Learned estimates of DFT results (not first-principles results)

Calculations on Sr3SeO6 [Cmc21] with ML-r2SCAN, with HSE06's ε∞ yield a static dielectric constant of 10.
With ML-r2SCAN with HSE06 band edges, we obtain for YSn3 in contact with 4H-SiC (000-1) (remark: this method failed a lab check) an electron barrier of 2.3 eV.
With ML-r2SCAN meta-GGA, we obtain for Ti4MnC5 [I4/m] a mean linear thermal expansion at 300 K of 6 ppm/K.
Calculations on Se diffusing interstitially in thallium copper selenide (TlCuSe4) [P2_1/c, monoclinic] (path: the easiest) with ML-r2SCAN+rVV10 on a learned potential's paths yield a migration barrier of 0.4 eV.